crystal & functional & E$_{ads}$(H) from r2SCAN [eV] \\
\hline
(100) pyrochlore gadolinium ruthenate surface & ML-r²SCAN & -1.1 \\